Surrogate-model predictions for possibly hypothetical materials

With ML-r2SCAN+rVV10 with HSE06 band edges, we obtain for Te-site Fe (Fe_{Te}) in aluminium monotelluride [C2/m] (remark: further charges may be stable) a (-/0) level's depth below the conduction band minimum of 1.45 eV.
With ML-hybrid DFT (HSE06), we obtain for In on Si's site in Cu2CdSiTe2S2 [Fmm2] (remark: further charges may be stable) a (-/0) level's depth below the conduction band minimum of 1.06 eV.
With ML-hybrid DFT (HSE06), we obtain for Se-site N (N_{Se}) in Cu2CdSnTe2Se2 [C2] (remark: further charges may be stable) a (-/0) level's depth below the conduction band minimum of 0.60 eV.
Calculations on C on O's site in Tl2Ca6Si4O15 [P2/c] with ML-DD-RSH-CAM (remark: further charges may be stable) yield a (-/0) level's depth below the conduction band minimum of 3.04 eV.